Neural-network predictions for real and hypothetical materials (not first-principles results).

Compound & Functional & Remark & n-SBH [eV] \\
\hline
Fm-3m Fe3Si(111) on P-6m2 GaSe(0001) & ML-r2SCAN+rVV10 with HSE06 band edges & this method failed a lab check & 0.91 \\
Pm-3m HoHg(111) on P63mc AlN(11-20) & ML-r2SCAN+rVV10 with HSE06 band edges & this method failed a lab check; 4f levels left out & 2.57 \\
δ-NbN(100)/cubic ZrOS(110) interface & ML-r2SCAN+rVV10 with HSE06 band edges & this method failed a lab check & 0.76 \\
Cmcm NiB(111) on P63/mmc BaAgSb(10-10) & ML-r2SCAN+rVV10 with HSE06 band edges & this method failed a lab check & 0.65 \\